# Predictions of a model fitted to DFT for real and hypothetical materials (not simulated directly)

compound, space group, case, functional, remark, result
amorphous Ga44Zn23Si18In15 oxide, -, -, ML-DFT (r2SCAN), a learned potential made the glass, static relative permittivity εr 10.7
CaTa2C3, P-3m1, -, ML-DFT (r2SCAN), -, room-temperature resistivity 46.3 uOhm cm
P212121 BaSiO3(001) on P42/mnm MgTa2O6(101), -, -, ML-r²SCAN+rVV10 with HSE06 band edges, -, VBO (BaSiO3 relative to MgTa2O6) -0.66 eV
RaF2, Fm-3m, -, ML-r²SCAN+rVV10, -, formation enthalpy -3.92 eV per atom
monoclinic C12H14O7, "P21, No. 4", -, ML-DFT (r2SCAN), -, static dielectric constant κ 3.86
Cu(111) deposited on MoB(110), -, -, ML-r²SCAN+rVV10, this method failed a lab check, interface separation energy 3.41 J m-2
W(110) deposited on Na2O(110), -, -, ML-r²SCAN+rVV10, this method failed a lab check, interface separation energy 1.71 J m-2
Pnma CaTiO3(010) on Cmcm BaZnOS(001), -, -, ML-r²SCAN+rVV10 with HSE06 band edges, -, VBO (CaTiO3 relative to BaZnOS) -1.77 eV
orthorhombic Ba5In4Se4S7, "Imm2, No. 44", "neutral In vacancy defect, In-rich", ML-r²SCAN+rVV10, -, formation enthalpy 3.54 eV
orthorhombic InV2O5, "Cmcm, No. 63", "migration of the In vacancy, ion charge: 2, path: the easiest", ML-r²SCAN+U on a learned potential's paths, -, activation barrier for hopping 1.21 eV
melt-quenched amorphous Ti23.3Zr10O66.7, -, -, ML-r²SCAN with HSE06's shift, a learned potential made the glass; this method failed a lab check, predicted optical band gap Eg from the Tauc plot 4.11 eV
RhTe2/monolayer GaTe contact, -, -, ML-r²SCAN+rVV10, -, work per unit area to rigidly separate the interface 0.28 J m-2
rhombohedral rubidium niobate, "R-3, No. 148", -, ML-DFT (r2SCAN), -, static dielectric constant κ 12.9
rhombohedral Bi2MnGeS6, "R3, No. 146", "Ge–Bi exchange defect, charge: 0", ML-r²SCAN+rVV10, -, formation energy of a close antisite pair 1.11 eV
melt-quenched amorphous GaGeSbTe (atomic ratio Ga:Ge:Sb:Te = 6:14:7:73), -, -, ML-r²SCAN with HSE06's shift, a learned potential made the glass; this method failed a lab check, predicted optical band gap Eg from the Tauc plot 0.60 eV
tetragonal Rb4YTi5Al3B2O21, "I-42d, No. 122", -, ML-G0W0 with spin-orbit coupling, -, predicted bandgap energy 6.28 eV
orthorhombic Pt5Si, "Cmmm, No. 65", "Si–Pt exchange defect, charge: 0", ML-DFT (r2SCAN), -, formation energy of a close antisite pair 1.41 eV
triclinic Ca3In2Ge3O12, "P1, No. 1", -, ML-DFT (r2SCAN), -, r2SCAN electronic dielectric constant 3.46
tetragonal NiAl3SiN5, "P-42m, No. 111", -, ML-DD-r²SCANH with spin-orbit coupling, -, predicted bandgap energy 2.57 eV
melt-quenched amorphous GeSbSe (atomic ratio Ge:Sb:Se = 23:15:62), -, -, ML-r²SCAN+D3, a learned potential made the glass, predicted gap without tail states 1.67 eV
tetragonal CaV4P4O15, "I-42m, No. 121", -, ML-r²SCAN+U, -, hole mass 24.1 m_0
orthorhombic Ti3Mn3Sn2O16, "Immm, No. 71", -, ML-DFT (r2SCAN), -, "κL (avg., isotopically pure, 300 K, r2SCAN-BTE) 11.4 W/(m·K)"
HfN on an InAlP2(110) substrate, -, -, ML-DFT (r2SCAN), -, areal energy density of the interface 1.26 J m-2
cubic Zr3MgC, "Pm-3m, No. 221", (110) face, ML-DFT (r2SCAN), -, E_vac − EF 3.13 eV
Zr3Mn–a-SiO2 interface, -, -, ML-DFT (r2SCAN), a learned potential made the glass, unrelaxed Wad 2.87 J m-2
Mg2ZnCdPt2S6, Cm, -, "ML-HSE06, on the structure from r²SCAN+rVV10", -, HSE06 electronic dielectric constant 6.27
monoclinic (CO2)2(SeO3), "C2, No. 5", (101) face, ML-r²SCAN+rVV10, -, surface formation energy 0.17 J m-2
orthorhombic SnGa3S4, "Cmce, No. 64", (001) face, ML-r²SCAN+rVV10, -, surface formation energy 0.18 J m-2
orthorhombic Gd2Cr3O12, "Pmm2, No. 25", "(100) face, from the bulk band edges", ML-hybrid DFT (HSE06), -, ionization potential 9.08 eV
CdZn2O3, P3m1, (01-13) surface, ML-DFT (r2SCAN), -, ionization potential 5.69 eV
RuZn3 on 4H-SiC(0001), -, -, ML-DFT (r2SCAN), -, areal energy density of the interface 1.34 J m-2
Ga3Ti–a-HfO2 interface, -, -, ML-DFT (r2SCAN), a learned potential made the glass, unrelaxed Wad 1.18 J m-2